Estimated by a model fitted to DFT

At the ML-predicted r2SCAN+rVV10 level, C2/m Ni3Sn4(100) on P-421c Pd4Se(001) shows a work of separation per unit area of 3.5 J/m2.

According to ML-predicted r2SCAN+rVV10, layered LiNbO2 (0001) covered by tetragonal TaO2 (101) (remark: this method failed a lab check: work of separation) has a work of separation per unit area of 0.9 J/m2.

According to ML-predicted r2SCAN+rVV10, cubic FeS2 (100) covered by cubic MgAg (100) (remark: this method failed a lab check: work of separation) has a work of separation per unit area of 1.5 J/m2.

At the ML-predicted r2SCAN+rVV10 level, antifluorite Na2O (110) covered by monoclinic In6S7 (101) shows a work of separation per unit area of 0.7 J/m2.

According to ML-predicted r2SCAN+rVV10, tetragonal CuGaTe2 (110) covered by cubic YMg (110) (remark: this method failed a lab check: work of separation) has a work of separation per unit area of 1.8 J/m2.

According to ML-predicted r2SCAN+rVV10, Cd (0001) bonded to Nb2C (01−12) (remark: this method has passed no lab check, and failed one on pairs that react) has an interface separation energy of 2.4 J/m2.

At the ML-predicted r2SCAN+rVV10 level, Im-3m Ta(110) on Cmcm TaB(111) shows a work of separation per unit area of 5.2 J/m2.

At the ML-predicted r2SCAN+rVV10 level, rhombohedral CuRhO2 (10-14) covered by orthorhombic CaSO4 (100) shows a work of separation per unit area of 0.3 J/m2.

According to ML-predicted r2SCAN+rVV10, Fm-3m Pt(110) on I41md NbAs(101) has a work of separation per unit area of 3.9 J/m2.

At the ML-predicted r2SCAN+rVV10 level, bcc Cr (110) covered by tetragonal V3B2 (100) shows a work of separation per unit area of 5.1 J/m2.

At the ML-predicted r2SCAN+rVV10 level, tetragonal Ti5Se4 (100) covered by cubic Laves phase ScNi2 (110) shows a work of separation per unit area of 1.9 J/m2.

According to ML-predicted r2SCAN+rVV10, orthorhombic GeS (001) covered by monoclinic Hf2Te (100) (remark: this method failed a lab check: work of separation) has a work of separation per unit area of 1.2 J/m2.

At the ML-predicted r2SCAN+rVV10 level, Pm-3m MgAu(110) on Fd-3m La2Hf2O7(110) (remark: this method failed a lab check: work of separation) shows a work of separation per unit area of 0.9 J/m2.

According to ML-predicted r2SCAN+rVV10, bcc Mo (110) covered by tetragonal NbTe4 (110) has a work of separation per unit area of 2.3 J/m2.

At the ML-predicted r2SCAN+rVV10 level, bcc Li (100) covered by cubic HfN (100) shows a work of separation per unit area of 1.5 J/m2.

At the ML-predicted r2SCAN+rVV10 level, C2/m Ta2Te3(20-1) on I-42m Zr3GeO8(101) (remark: this method failed a lab check: work of separation) shows a work of separation per unit area of 0.4 J/m2.

According to ML-predicted r2SCAN+rVV10, CuPd (110) bonded to SrO (110) (remark: this method failed a lab check: a work of adhesion's change between two substrates) has an interface separation energy of 1.5 J/m2.

At the ML-predicted r2SCAN+rVV10 level, Ti (0001) bonded to OsB2 (210) (remark: this method has passed no lab check, and failed one on pairs that react) shows an interface separation energy of 5.1 J/m2.

At the ML-predicted r2SCAN+rVV10 level, apatite Ca5P3O12F (0001) covered by cubic ZrIr3 (111) (remark: this method failed a lab check: work of separation) shows a work of separation per unit area of 1.2 J/m2.

At the ML-predicted r2SCAN+rVV10 level, I-42m V3S(100) on F-43m GaP(110) (remark: this method failed a lab check: work of separation) shows a work of separation per unit area of 2.3 J/m2.

At the ML-predicted r2SCAN+rVV10 level, Hf (0001) bonded to B-terminated TiB2 (0001) (remark: this method has passed no lab check, and failed one on pairs that react) shows an interface separation energy of 7.9 J/m2.

According to ML-predicted r2SCAN+rVV10, Ruddlesden-Popper Ca3Ti2O7 (100) covered by tetragonal TiH2 (101) (remark: this method failed a lab check: work of separation) has a work of separation per unit area of 1.1 J/m2.

At the ML-predicted r2SCAN+rVV10 level, Cr (110) bonded to Sr-terminated SrZrO3 (010) (remark: this method failed a lab check: a work of adhesion's change between two substrates) shows an interface separation energy of 1.3 J/m2.

At the ML-predicted r2SCAN+rVV10 level, α-W (110) covered by rutile IrO2 (101) shows a work of separation per unit area of 4.9 J/m2.